Estimates for ideal, clean interfaces

Formula & Functional & Remark & Ideal work of separation [J m-2] \\
\hline
Fm-3m Rh(100) on Pbam Bi2Al4O9(010) & ML-predicted r²SCAN+rVV10 & this method failed a lab check: work of separation & 0.77 \\
hexagonal CoSn (10-10)/orthorhombic FeB (001) junction & ML-predicted r²SCAN+rVV10 & - & 3.09 \\
SnSe (100) [Pnma]/cubic Ag2O (110) junction & ML-predicted r²SCAN+rVV10 & - & 1.22 \\
hexagonal ThIr5 (11-21)/cubic Au (110) junction & ML-predicted r²SCAN+rVV10 & - & 3.27 \\
P42/mnm TiO2(100) on P4/nmm NdOBr(001) & ML-predicted r²SCAN+rVV10 & - & 0.24 \\
Pm-3m TiIr3(111) on Fd-3m Si(100) & ML-predicted r²SCAN+rVV10 & this method failed a lab check: work of separation & 3.75 \\
cubic YB6 (110)/hexagonal Cr2AlC (10-10) junction & ML-predicted r²SCAN+rVV10 & - & 2.35 \\
Pm-3m Fe4N(111) on Im-3m Li(110) & ML-predicted r²SCAN+rVV10 & - & 2.33 \\
hexagonal Li3N (10-10)/trigonal Sm2O2S (01-11) junction & ML-predicted r²SCAN+rVV10 & - & 0.91 \\
cubic CdTe (110)/cubic RbCaF3 (110) junction & ML-predicted r²SCAN+rVV10 & - & 0.64 \\
Pt (111)/caesium chloride-type RuSi (110) interface & ML-predicted r²SCAN+rVV10 & this method has passed no lab check, and failed one on pairs that react & 4 \\
orthorhombic W2C (010)/trigonal Li2ZrF6 (10-11) junction & ML-predicted r²SCAN+rVV10 & this method failed a lab check: work of separation & 1.05 \\
Al (111)/ZrO2 (111) (baddeleyite type) interface & ML-predicted r²SCAN+rVV10 & this method failed a lab check: a work of adhesion's change between two substrates & 1.15 \\
tetragonal In (001)/cubic NaH (100) junction & ML-predicted r²SCAN+rVV10 & this method failed a lab check: work of separation & 0.42 \\
cubic ZrRu (110)/orthorhombic YAlO3 (001) junction & ML-predicted r²SCAN+rVV10 & this method failed a lab check: work of separation & 1.92 \\
monoclinic Sr2Ru3O10 (10-1)/orthorhombic ZrSi2 (010) junction & ML-predicted r²SCAN+rVV10 & - & 4.91 \\